{"compound": "orthorhombic BaCl2(100) grown on bcc Mo(110)", "method": "ML-r2SCAN+rVV10", "remark": "this method failed a lab check", "work of separation [J/m²]": 1.05}
{"compound": "AgAlI4", "space_group": "I-4", "system": "(101) surface", "method": "ML-r²SCAN", "surface energy [J/m²]": 0.10}
{"compound": "sodium lithium chromium iodide Na2LiCrI6", "space_group": "#146", "method": "ML-r2SCAN+U+rVV10", "electron effective mass [electron masses]": 5.8}
{"compound": "Al", "space_group": "#225", "system": "isolated Ti solute atom", "method": "ML-r²SCAN", "heat of solution from its element [eV]": -1.15}
{"compound": "Co-Zr compound CoZr", "space_group": "#166", "method": "ML-r2SCAN, quasi-harmonic to first order", "mean linear thermal expansion at 300 K by r2SCAN [10⁻⁶/K]": 8.6}
{"compound": "lanthanum molybdenum arsenide LaMoAs3", "space_group": "#29", "method": "ML-HSE06", "predicted band gap [eV]": 0.00}
{"compound": "Ba-Mg-In-Sn compound Ba5Mg2In4Sn9", "space_group": "#194", "system": "(10-10)-oriented surface", "method": "ML-r2SCAN+rVV10", "surface energy [J/m²]": 0.63}
{"compound": "CHAgO2", "space_group": "Pccn", "system": "(010) surface", "method": "ML-RPBE", "adsorption energy of SH by RPBE [eV]": 1.02}
{"compound": "C16H14CdS6", "space_group": "#14", "method": "ML-r2SCAN+rVV10", "electron effective mass [electron masses]": 4.3}
{"compound": "amorphous Si87B8C5", "method": "ML-r²SCAN", "remark": "a learned potential made the glass", "formation energy [eV/atom]": 0.26}
{"compound": "francium scandium zirconium telluride Fr2Sc2ZrTe6", "space_group": "#12", "method": "ML-r2SCAN+rVV10", "electron effective mass [electron masses]": 0.73}
{"compound": "Mn-Co compound MnCo7", "space_group": "#187", "method": "ML-r²SCAN", "formation energy [eV per atom]": 0.05}
{"compound": "titanium rhenium boride Ti2ReB3", "space_group": "#62", "method": "ML-r2SCAN, quasi-harmonic to first order", "mean linear thermal expansion at 300 K by r2SCAN [10⁻⁶/K]": 5.5}
{"compound": "monolayer PtTe2 on PtTe", "method": "ML-r2SCAN+rVV10", "unrelaxed work of separation [J/m²]": 0.45}
{"compound": "GaP0.5625As0.4375/GaSb0.3125P0.6875 heterostructure, strained to GaAs0.875P0.125 (001)", "method": "ML-HSE06 with spin–orbit coupling", "remark": "this method failed a lab check", "hole barrier from the first layer into the second [eV]": -0.39}
{"compound": "YScO3/LaLuO3 heterostructure, strained to LaInO3 (001)", "method": "an ML model of a dielectric-dependent hybrid with spin–orbit coupling", "remark": "this method failed a lab check", "electron barrier from the first layer into the second [eV]": 0.63}
{"compound": "Mg4TiSn3P8O32", "space_group": "#148", "method": "ML-r²SCAN", "remark": "without LO-TO splitting", "highest zone-center phonon [cm⁻¹]": 1231}
{"compound": "Sr5PtAs2O", "space_group": "R3", "method": "ML-r2SCAN+rVV10", "shear modulus [GPa]": 27.1}
{"compound": "La2MgCo", "space_group": "C2/m", "system": "neutral La vacancy, La-rich", "method": "ML-r²SCAN", "formation energy [eV]": 1.85}
{"compound": "yttrium bismuth manganese oxide YBi2MnO6", "space_group": "#1", "method": "ML-r2SCAN+U", "shear modulus [GPa]": 37.8}
{"compound": "Ni2(TeO3)Cl2", "space_group": "#56", "system": "Ni vacancy migration, ion charge: 2, path: the easiest", "method": "ML-r2SCAN+rVV10 on a learned potential's paths", "migration barrier [eV]": 1.14}
{"compound": "calcium aluminum phosphide Ca17AlP17", "space_group": "#2", "method": "ML-r²SCAN", "electron effective mass [electron masses]": 1.09}
{"compound": "HgZnSn2As4", "space_group": "I-4", "system": "(100) surface", "method": "ML-r2SCAN+rVV10", "surface energy [J/m²]": 0.72}
{"compound": "Cs2PuBr2Cl4", "space_group": "#139", "method": "ML-r2SCAN+rVV10", "hole mass [m_e]": 3.4}
{"compound": "amorphous C73H14Si13 at 3.136 g/cm³", "method": "ML-r2SCAN+rVV10", "remark": "a learned potential made the glass", "Young's modulus [GPa]": 484}
{"compound": "barium strontium carbide Ba2SrC18", "space_group": "#123", "method": "ML-r²SCAN", "shear modulus [GPa]": 83}
{"compound": "francium magnesium tin bromide FrMg16Sn3Br39", "space_group": "#2", "method": "ML-r2SCAN+rVV10", "hole mass [m_e]": 3.8}
{"compound": "Imm2 Cu2GeTe3(101) on Fm-3m Au(111), fit 4", "method": "ML-r2SCAN+rVV10", "remark": "this method failed a lab check", "work of separation [J/m²]": 1.26}
{"compound": "rubidium silver niobium sulfide Rb2AgNbS4", "space_group": "#70", "system": "(011)-oriented surface, from the bulk band edges", "method": "ML-r2SCAN+rVV10", "ionization energy [eV]": 4.50}
{"compound": "C15H8Br2O3", "space_group": "#2", "method": "ML-r2SCAN+rVV10", "shear modulus [GPa]": 5.4}
{"compound": "P21/m HfSe3(001) on R-3m Bi2Te2S(0001)", "method": "ML-r2SCAN+rVV10 with HSE06 band edges", "valence offset (film less substrate) [eV]": -0.30}
{"compound": "Mg-Au-Zn compound MgAuZn", "space_group": "#186", "method": "ML-HSE06", "predicted band gap [eV]": 0.00}